Surrogate-model predictions

At the estimated r2SCAN+rVV10 level, P213 CoSi(110) on Fm-3m CsF(100) (remark: this method failed a lab check: work of separation) shows a work of separation of 0.61 J/m². According to estimated r2SCAN+rVV10, a film of L12 VRh3(100) on cubic PdCu3(100) has a work of separation of 5.07 J/m². According to estimated r2SCAN+rVV10, F-43m CuCl(110) on I-42m Cu2HgGeS4(110) has a work of separation of 0.64 J/m². At the estimated r2SCAN+rVV10 level, a film of monoclinic InTaO4(010) on orthorhombic Si2N2O(110) shows a work of separation of 2.85 J/m².